Crystal & Functional & Remark & W_sep [J/m²] \\
\hline
SiC(11−20) (4H structure) covered by NiAl(110) & ML-r2SCAN+rVV10 & this method failed a lab check & 2.5 \\
Au(111) on Ta2C(01−12) (anti-CdI2 structure) & ML-r2SCAN+rVV10 & this method failed a lab check & 3.5 \\
Ca(001) on TaSi2(11−21) (C40 structure) & ML-r2SCAN+rVV10 & this method failed a lab check & 1.9 \\
Ni2Si(101) (Co2Si type) covered by W(110) & ML-r2SCAN+rVV10 & this method failed a lab check & 4.9 \\
V-terminated V2AlC(0001) (211 MAX type) covered by CuZn(110) & ML-r2SCAN+rVV10 & this method failed a lab check & 4.1 \\
TiB(101) (FeB type) covered by Re(0001) & ML-r2SCAN+rVV10 & this method failed a lab check & 4.8 \\
AlPO4(10−12) (berlinite type) covered by Ta(110) & ML-r2SCAN+rVV10 & this method failed a lab check & 1.5 \\
CuZn(110) on LiAlO2(100) (γ-LiAlO2 structure) & ML-r2SCAN+rVV10 & this method failed a lab check & 0.4 \\
CuZn(110) on NaCl(110) (rock salt structure) & ML-r2SCAN+rVV10 & this method failed a lab check & 0.4 \\
YOF(0001) (rhombohedral oxyfluoride type) covered by Zn(0001) & ML-r2SCAN+rVV10 & this method failed a lab check & 0.4 \\
ZrC(001) (rock salt type) covered by Ba(110) & ML-r2SCAN+rVV10 & this method failed a lab check & 1.2 \\
Y2SiO5(−111) (X2 oxyorthosilicate type) covered by Sn(100) & ML-r2SCAN+rVV10 & this method failed a lab check & 0.7 \\
ThO2(110) (fluorite type) covered by TiAl(101) & ML-r2SCAN+rVV10 & this method failed a lab check & 1.4 \\
Al(001) on KMgF3(110) (cubic perovskite structure) & ML-r2SCAN+rVV10 & this method failed a lab check & 0.5 \\
Mg-terminated MgB2(0001) (aluminium diboride type) covered by Sb(0001) & ML-r2SCAN+rVV10 & this method failed a lab check & 0.9 \\
WO3(001) (monoclinic tungsten trioxide type) covered by Pb(001) & ML-r2SCAN+rVV10 & this method failed a lab check & 0.6 \\
Nb(110) on K-ended KMgF3(001) (cubic perovskite structure) & ML-r2SCAN+rVV10 & this method failed a lab check & 0.3 \\
N-terminated Ta2N(0001) (ε-Fe2N type) covered by CuPd(110) & ML-r2SCAN+rVV10 & this method failed a lab check & 2.2 \\
Hf-terminated HfB2(0001) (aluminium diboride type) covered by Ti(0001) & ML-r2SCAN+rVV10 & this method failed a lab check & 4.5 \\
MgO(110) (rock salt type) covered by Ca(001) & ML-r2SCAN+rVV10 & this method failed a lab check & 1.7 \\
NaTaO3(001) (orthorhombic perovskite type) covered by Na(110) & ML-r2SCAN+rVV10 & this method failed a lab check & 0.8 \\
Ti-terminated Ti5Si3(10−11) (Mn5Si3 type) covered by TiN(001) & ML-r2SCAN+rVV10 & this method failed a lab check & 2.2 \\
Ag(111) on IrO2(110) (rutile structure) & ML-r2SCAN+rVV10 & this method failed a lab check & 1.8 \\
Ni2B(112) (CuAl2 type) covered by Ba(110) & ML-r2SCAN+rVV10 & this method failed a lab check & 2.4 \\